Estimates, from a fitted model

Columns: ML-estimated electrical resistivity [μΩ cm]; ML-estimated heat of formation [eV atom⁻¹]; ML-estimated coefficient of thermal conductivity [W/(cm K)]; ML-estimated indentation hardness [GPa]
Ni₃MnN 64 -0.13 0.161 4.42
Y0.04Sc0.96AuGe 75 -0.78 0.0371 4.82
GdAl₁.₄₇Si₀.₅₃ 74 -0.66 0.112 4.91
BAl 4.68 -0.12 1.79 8.5
Ni₃Fe₀.₈Co₀.₂N 97 -0.06 0.077 4.56
Ce4MgGa 199 -0.28 0.0104 1.56
SrCr₆P₄ 127 -0.59 0.0398 7.3
TbPt₂B₂C 95 -0.64 0.145 9.4
Sn4Sb3 38.3 -0.08 0.205 1.00
orthorhombic NdVGa₃ [Pbcm] 81 -0.51 0.0356 4.54
Ba0.288Sr0.672Os4Sb11.94 340 -0.22 0.0202 4.78
GeNiSb 33.0 -0.24 0.267 6.9
tetragonal GeSnSe [P4/nmm] 71 -0.24 0.0432 1.58
Nd3HoSb4 47.2 -1.30 0.094 3.06
tetragonal Zr₂Mn [I4/mcm] 100 -0.13 0.101 4.42
Sr₂Ga₃Ru 101 -0.45 0.066 3.94
Tb0.03Dy0.97 109 -0.06 0.083 0.484
AgSiSc 72 -0.59 0.0374 5.5
V₃Co₄B₇ 62 -0.57 0.207 17.9
YNi₂GeB₂ 50.0 -0.60 0.207 9.9
cubic HfZrTaNbN₄ [Fm3̄m] 57 -1.57 0.192 18.9
SmPt₂Ti₂C 139 -0.97 0.068 8.2
Hf6Al16Pd7 53 -0.73 0.173 8.1
MoPtSi 177 -0.52 0.068 9.0